Surrogate-model predictions

According to ML-estimated hybrid DFT (HSE06), a pair made of vanadium in an interstitial position and a La-for-Al substitution in alpha-Al₂O₃ in R-3c (remark: shallow levels aren't counted) has a transition level above valence band (+2/+1) of 4.18 eV. According to ML-estimated HSE06, interstitial Si adjacent to Bi on the C sublattice in 3C-SiC in F-43m has a binding energy of the complex formed via Bi_C(+1) + Si_i(+2) → Bi_C–Si_i(+3) of -0.84 eV. According to estimated HSE06, sulfur on the oxygen site beside substitutional sodium on the hafnium sublattice in monoclinic HfO2 in P21/c has a binding energy when E_F lies at mid-gap of 1.02 eV. At the ML-estimated HSE06 level, substitutional Sb on the Zn site and one Ni atom in an interstitial position on neighbouring sites in wurtzite ZnO shows a binding energy (positive if they attract) (Fermi level at the conduction band's bottom) of 0.32 eV. According to estimated HSE06, a Sc_Al substitution next to interstitial Fe in wurtzite AlN (remark: shallow levels aren't counted) has a +1/0 ionization level above the VBM of 3.28 eV. At the ML-estimated HSE06 level, a complex of P replacing a N atom and Te on the N site in wurtzite GaN in P63mc (remark: shallow levels aren't counted) shows a +2/+1 thermodynamic level (from VBM) of 0.54 eV. At the ML-estimated r2SCAN level, vacancy-mediated Y diffusion in ZnS in F-43m (zinc-blende, on Zn's site, paired with a vacancy of Zn, charge -1) shows a migration enthalpy of 1.58 eV. At the ML-HSE06 level, C on the O sublattice adjacent to substitutional Re on the Zr site in HfZrO4 in Pc (an ordered alloy) shows an energy released by the reaction C_O(-1) + Re_Zr(+1) → C_O–Re_Zr(0) of 2.23 eV.